Estimates, from a fitted model

Each compound, then its ML-estimated lattice constant [Å]
CsCa0.98Tm0.02Br2.35I0.65 (Pm-3m): 6.10
Co₂InTe₂ (P6₃/mmc, hexagonal): 4.21
Cu₃CoC₆As₆ (P3̄1m, trigonal): 7.6
CdSbPd₂ (Fm3̄m, cubic): 6.5
KB(CO)₄ (I4₁/a, tetragonal): 8.3
YbAs₂ (P6₃/mmc, hexagonal): 4.99
FeC₀.₇₅N₀.₂₅O₃ (R3̄c, rhombohedral): 7.7
Mg₀.₈B₀.₂ (P6₃/mmc, hexagonal): 4.65
PbZr₀.₈₉Ti₀.₁₁O₃ (R3c, rhombohedral): 5.44
Cs4Rb2NiSi2O8 (P42/mnm): 9.5
Zr₃P₄ (I4̄3d, cubic): 7.8
LiDyI4 (I41/a): 7.2
NbTiP (P4/nmm): 4.57
In₀.₉₅Ga₀.₀₅Cu₀.₆₈Ag₀.₃Te₂ (I4̄2d, tetragonal): 6.28
K3Li3Fe2F12 (Ia-3d): 9.4
Nb₆Cs₂VF₁₈ (R3̄, rhombohedral): 8.8
SmTa (Im-3m): 3.75
Yb0.19Ca0.81Pd2Al3 (P6/mmm): 9.1
Cu3.67Fe3.33BO12 (Im-3): 7.6
Co₂Pd (Fd3̄m, cubic): 3.54
Ta₃.₈₇Zr₁.₀₃Ti₀.₀₅₁Fe₀.₀₀₉Hf₀.₀₃C₄.₇₂ (Fm3̄m, cubic): 5.09
Ag₁₀Hg₂Sb₄Se₁₃ (I4̄3m, cubic): 10.9
Hf2SnIr2 (P42/mnm): 7.2
Ca9Cd38 (P63/mmc): 6.02